Surrogate-model predictions

| crystal | symmetry | system | theory | result |
|---|---|---|---|---|
| In0.5Ga0.5As, with In and Ga in alternate (001) planes (the real alloy is mostly random) | - | Li_int in the +1 charge state | ML-estimated r2SCAN | migration enthalpy 0.44 eV |
| 4H-SiC | P63mc | Si_C-V_Si pair | ML-estimated HSE06 | binding energy, neutral complex from neutral partners 2.62 eV |